formula  method  remark  W_sep [J/m²]
PtCoO2(11−20)/AgMg(110) interface  ML-r2SCAN+rVV10  this method failed a lab check  2.54
Al3Sc(111) on MoN(10−11) (δ-MoN structure)  ML-r2SCAN+rVV10  this method failed a lab check  3.17
Cd(0001) on LaScO3(100) (orthorhombic perovskite structure)  ML-r2SCAN+rVV10  this method failed a lab check  0.70
NaTaO3(001)/Ag(111) interface  ML-r2SCAN+rVV10  this method failed a lab check  0.59
Ba(110) on SnO2(101) (rutile structure)  ML-r2SCAN+rVV10  this method failed a lab check  2.94
Sn(100) on Ta3N5(110) (pseudobrookite structure)  ML-r2SCAN+rVV10  this method failed a lab check  0.80
SnO(001)/In(101) interface  ML-r2SCAN+rVV10  this method failed a lab check  0.42
Li2SiO3(100)/CuAu(101) interface  ML-r2SCAN+rVV10  this method failed a lab check  0.51